Gd2O3(110) with a rhombohedral Al2O3(01-12) overlayer by ML-r²SCAN+rVV10 (remark: this method failed a lab check) -> W_sep 1.89 J/m^2
tetragonal La2Au4Ge3In (space group P-4m2) by ML-r²SCAN -> E_f -0.65 eV atom⁻¹